Compound, Symmetry, Case, Theory, Remark, Result
TiNb2Rh3, Cmmm, -, ML-DFT-r2SCAN, -, modulus of rigidity 70 GPa
Si2Sn21GeO48, "Pmmm, #47", -, ML-DFT-r2SCAN, -, average linear thermal expansion coefficient at 300 K 4.1 ×10⁻⁶ K⁻¹
amorphous Sn58Hf34Ba8 oxide, -, -, ML-r2SCAN+rVV10, a learned potential made the glass, formation energy per atom (E_form) -2.51 eV/atom
Co(0001) on LaGaO3(120) (orthorhombic perovskite structure), -, -, ML-r2SCAN+rVV10, this method failed a lab check, ideal work of separation 1.47 J m-2
Ni0.36W0.29Ge0.16B0.19 amorphous alloy, -, -, ML-DFT-r2SCAN, a learned potential made the glass; the modulus is about 15% above a fully relaxed glass's, Young's modulus E 164 GPa
"In0.3125Al0.6875As0.6875Sb0.3125/InPSb (Sb content 56.25%), coherently strained to (001)-oriented InAs", -, -, ML-HSE06 + SOC, this method failed a lab check, valence band lineup (In0.3125Al0.6875As0.6875Sb0.3125 measured from InP0.4375Sb0.5625) -0.33 eV
a-Hf0.9Ti0.1O2 on GaN, -, -, ML-r2SCAN with hybrid band edges, a learned potential made the glass; this method failed a lab check, electron injection barrier 1.55 eV
a-Ti0.59Sc0.41O1.795, -, -, ML-r2SCAN with HSE06's shift, a learned potential made the glass; this method failed a lab check, estimated optical band gap (Tauc) 4.22 eV
C5H10N10O2, "P-1, #2", -, ML-r2SCAN+rVV10, -, CBM effective mass 10.1 mₑ
Rb4FeCl3 (rubidium iron chloride), "P2_1, #4", -, ML-r2SCAN+rVV10, -, B0 15.4 GPa
Bi2PSe, R-3m, -, ML-r2SCAN+rVV10, -, unscreened plasma frequency 7.50 eV
NiIn2O5 (nickel indium oxide), "P2/m, #10", -, ML-PBEsol+U, -, ε∞ 9.4
Cs2Zn2BeTe4 (cesium zinc beryllium telluride), "Ibam, #72", -, ML-DFT-r2SCAN, -, static εr 9.2
Sr-Ti-Sn compound SrTiSn2, "Cmcm, #63", -, ML-DFT-r2SCAN, -, average linear thermal expansion coefficient at 300 K 14.3 ×10⁻⁶ K⁻¹
AgV3O8 (silver vanadium oxide), "P2_1/m, #11", -, ML-DFT-r2SCAN, -, static εr 24.4
Tl2MoO6 (thallium molybdenum oxide), "I4_1/a, #88", Nb_Mo, ML-DFT-HSE06, further charges may be stable, acceptor ionization energy (0/1-) 0.78 eV
C (carbon), "R-3m, #166", dilute N_C, ML-r2SCAN+rVV10, -, dissolution energy from the elemental solute 0.78 eV
C5F3NO3S, "Pna2_1, #33", -, ML-r2SCAN+rVV10, -, CBM effective mass 7.7 mₑ
WMo6Re2C9 (tungsten molybdenum rhenium carbide), "P-6m2, #187", -, ML-DFT-r2SCAN, -, average linear thermal expansion coefficient at 300 K 4.3 ×10⁻⁶ K⁻¹
Pd2SbTe2 bilayer, -, -, ML-r2SCAN+rVV10, this method failed a lab check, W_sep 0.591 J m-2
"crystalline NbRh on an a-Al2O3 substrate, with 7 O/nm² at the interface", -, -, ML-DFT-r2SCAN, a learned potential made the glass; this method failed a lab check, effective work function 4.80 eV
Zr-Ir-Al compound ZrIrAl5, "P4mm, #99", (100) facet, ML-DFT-r2SCAN, -, surface energy γ 1.61 J m-2
"Sr0.5Pb0.5Hf0.25Sn0.75O3/Sr0.5Pb0.5ZrO3, coherently strained to (001)-oriented Ba0.5Sr0.5ZrO3", -, -, an ML model of a dielectric-dependent hybrid + SOC, this method failed a lab check, conduction band lineup (Sr0.5Pb0.5ZrO3 measured from Sr0.5Pb0.5Hf0.25Sn0.75O3) 0.59 eV
PbSnO3/CaTiO3 on KNbO3(001), -, -, an ML model of a dielectric-dependent hybrid + SOC, this method failed a lab check, valence band lineup (PbSnO3 measured from CaTiO3) 0.43 eV